ML-r2SCAN predicts that rhombohedral YMg5Zr4 (R3, no. 146) has a plasma energy ħω_p of 2.29 eV.
ML-r²SCAN+D3 gives amorphous As21Si12Se43Te24 (remark: a learned potential made the glass) a per-atom formation energy of -0.09 eV per atom.
ML-r2SCAN gives the (110) surface of Pt3Tl (Pm-3m) a work function of 4.70 eV.
ML-r2SCAN predicts that amorphous Mg60La35Si5 oxide (remark: a learned potential made the glass) has a zero-frequency dielectric constant of 16.7.
ML-r²SCAN+rVV10 gives a hexagonal V2AlC(0001)/cubic ZrN(100) stack (remark: this method failed a lab check) an ideal work of separation of 2.98 J m⁻².
ML-r²SCAN0 gives rhombohedral Al6Ge4O15 (R3, no. 146) a formation energy per atom of -2.67 eV per atom.
ML-HSE06 predicts that ZnBe2Se3 (P31) has a predicted energy band gap of 3.79 eV.
ML-r²SCAN+rVV10 predicts that the (130) surface of MgCd2Te3 (Cc) has a surface energy σ of 0.42 J m⁻².